These calculated values have been blurred a little, so none is exact.

The predicted migration barrier in all three dimensions for interstitial Ga (Ga(i)) diffusion in CaF2 (calcium fluoride) (Fm-3m, fluorite-type, 1+ charge state), using approximate r²SCAN, is 1.5 eV.
Approximate PBE0 E_b (> 0 is attractive) for (B(Mg)-N(O))^{×} from B(Mg)^{•} + N(O)′ for a B–N defect pair (B(Mg)–N(O)) in periclase (magnesia): 2.32 eV.
[approximate r²SCAN] The (1+/1-) defect level above the top of the valence band for N on As's site next to S on As's site in zinc-blende GaAs (F-43m) (remark: the host may rearrange around N_As–S_As(-1)) is about 1.46 eV.
Question: For Au alloyed with P (T = 450 K), what is the strongest segregation energy in approximate r²SCAN? Answer: -0.92 eV.
Turning to a N–W defect pair (N(O)–W(In)) in InGaZnO4 (IGZO) (P2/m, an ordered alloy), the approximate HSE06 (2+/1+) defect level above the top of the valence band amounts to about 2.23 eV.
The valence band offset E_v(ScPtSb) − E_v(Ge) obtained with approximate r2SCAN+rVV10 with HSE06 band edges for the ScPtSb(100) (F-43m)/Ge(100) (Fd-3m) heterojunction is about -0.10 eV.
